ScSe(100) on RbHoO2(10-14) by ML-r2SCAN+rVV10 with HSE06 band edges (remark: this method failed a lab check; 4f levels left out) → barrier height ΦBn 0.84 eV